Rough figures, taken from calculations and perturbed at random

* beta-Ga2O3 (space group C2/m), C at a site normally held by O with the Fe_Ga substitutional defect as its nearest neighbour: approximate HSE06 binding energy of the pair in charge state +1 1.11 eV
* germanium, In on the Ge site beside substitutional B on the Ge sublattice: approximate HSE06 binding energy (positive if they attract) (Fermi level at mid-gap) 0.29 eV
* α-quartz SiO2, phosphorus substituting for silicon beside magnesium replacing a silicon atom: approximate HSE06 (remark: the host may rearrange around Mg_Si(0)) neutral complex dissociation energy 6.2 eV
* BN, Y(B) diffusing via V(B) in charge state -3, zinc-blende: approximate r2SCAN rate-limiting migration barrier (in all three dimensions) 4.95 eV
* wurtzite AlN (space group P63mc), complex of yttrium replacing an aluminum atom and a vacancy on the aluminum site: approximate HSE06 (remark: Y_Al–v_Al can rearrange into a lower defect; v_Al can rearrange into a lower defect) charge-conserving binding energy for Y_Al(0) + v_Al(-3) → Y_Al–v_Al(-3) 1.01 eV
* bixbyite In2O3, Ga on the In site beside Ga replacing an In atom: approximate HSE06 binding energy of the complex formed via Ga_In(0) + Ga_In(0) → Ga_In–Ga_In(0) -0.37 eV
* wurtzite GaN, O on the N sublattice as a nearest neighbour of substitutional In on the Ga site: approximate HSE06 Fermi-level-dependent binding energy at the conduction band's bottom 0.32 eV
* polar orthorhombic HfO2, vacancy left by a missing O atom next to one H atom in an interstitial position: approximate HSE06 (remark: the atom fills the vacancy) binding energy (positive if they attract) (between neutral defects) 2.87 eV
* hcp Co, Ge on the Co site paired with a Co vacancy: approximate r2SCAN migration barrier (in all three dimensions) 0.46 eV
* zinc-blende GaP, S_P-V_Ga complex: approximate HSE06 (remark: v_Ga can rearrange into a lower defect) binding energy of the 0 complex 1.09 eV
* zinc-blende GaAs, Mg_Ga-V_Ga pair: approximate HSE06 (remark: Mg_Ga–v_Ga can rearrange into a lower defect; v_Ga can rearrange into a lower defect) defect-pair binding energy for Mg_Ga(-1) + v_Ga(-2) → Mg_Ga–v_Ga(-3) 0.12 eV
* HfSiO4, Co on interstitial sites in the +1 charge state, zircon-type, unpaired electrons: 2: approximate HSE06 (remark: By the program's test, r2SCAN's top is a crossing of two electronic states, and not a smooth saddle) long-range migration barrier (along [0 0 1]) 0.85 eV
* Si2N2O, mobile interstitial C, q = -2, orthorhombic: approximate r2SCAN migration barrier (along [0 0 1]) 2.45 eV
* silicon, nearest-neighbour configuration of a vacancy left by a missing Si atom and H at an interstitial site: approximate HSE06 binding energy of the neutral pair 2.72 eV
* monoclinic ZrO2, 1NN complex of Ca occupying one Zr site with one Ca atom in place of a host Zr atom: approximate HSE06 (remark: the host may rearrange around Ca_Zr–Ca_Zr(+1); a lower state of Ca_Zr–Ca_Zr(+1) may be missing; the host may rearrange around Ca_Zr(0)) stabilization energy of the pair in Ca_Zr(0) + Ca_Zr(0) + h⁺ → Ca_Zr–Ca_Zr(+1) 0.27 eV
* α-Al2O3 (space group R-3c), Hf-on-Al substitution in the first coordination shell of an interstitial H atom: approximate HSE06 transition level above valence band (+2/0) 4.31 eV
* Hf0.5Zr0.5O2 in hafnia's polar orthorhombic form, with Hf and Zr in alternate (001) planes, Pt_int carrying total charge +2: approximate r2SCAN migration enthalpy (along [1 0 0]) 2 eV
* TiO2 (space group I41/amd), interstitial N atom in charge state +3, anatase: approximate r2SCAN migration barrier (in all three dimensions) 1.72 eV
* β-Si3N4, magnesium replacing a silicon atom beside boron at a silicon site: approximate HSE06 binding energy (positive if they attract) (between neutral defects) 0.75 eV
* 4H-SiC, nearest-neighbor pair of a magnesium atom occupying a silicon site and aluminum substituting for silicon: approximate HSE06 defect-pair binding energy for Al_Si(-1) + Mg_Si(0) → Al_Si–Mg_Si(-1) -0.19 eV
* quartz-type GeO2, vacant Ge site beside P on the Ge site: approximate HSE06 (remark: the host may rearrange around P_Ge–v_Ge(+1); the host may rearrange around P_Ge–v_Ge(0); P_Ge–v_Ge can rearrange into a lower defect) +1/0 ionization level above the VBM 3.15 eV
* C (space group Fd-3m), O substituting for C: approximate HSE06 transition level above valence band (-1/-2) 5.43 eV
* bulk 2H-MoS2, mobile interstitial Be [+2]: approximate HSE06 migration barrier (within the (0 0 1) plane) 0.55 eV
* rock-salt MgO, Mg monovacancy as a nearest neighbour of a single Sc atom replacing Mg: approximate HSE06 transition level above valence band (+1/0) 1.03 eV
* Y3Al5O12, diffusing As interstitials in charge state +3, garnet: approximate r2SCAN migration energy (along [1 1 1]) 0.79 eV
* rhombohedral LaAlO3, V_Al-H_i pair: approximate HSE06 equilibrium binding energy at the conduction band's bottom 0.52 eV
* InGaZnO4 (space group P2/m), Li at a site normally held by Zn and Mg substituting for Zn on neighbouring sites, an ordered alloy: approximate HSE06 +1/0 level, VBM-referenced 0.59 eV
* rutile SnO2, nearest-neighbor pair of an oxygen vacancy and a vacancy on the oxygen site: approximate HSE06 binding energy (positive if they attract) (v_O(+1) + v_O(+1) → v_O–v_O(+2)) 1.44 eV